Machine-learning estimates, not calculations

We ran estimated HSE06 on a single S atom replacing O and K at a site normally held by Hf on neighbouring sites in baddeleyite-type HfO2 and found that its binding energy (positive if they attract) (K_Hf(-1) + S_O(+2) → K_Hf–S_O(+1)) is 4.12 eV.